Estimates for ideal, clean interfaces

| Formula | Method | Remark | W_sep [J/m^2] |
|---|---|---|---|
| Ama2 Sr2GeSe4(010) on I-42m Cu2CdGeTe4(110) | ML-estimated r2SCAN+rVV10 | - | 0.57 |
| Ta(110)/MoSi2(101) | ML-estimated r2SCAN+rVV10 | this method has passed no lab check, and failed one on pairs that react | 4.37 |